A fitted model's guesses for possibly hypothetical materials

Crystal; Symmetry; Method; Workfunction [eV]
Ba8GeO2(001) surface; C2/m; ML-r2SCAN+rVV10; 2.48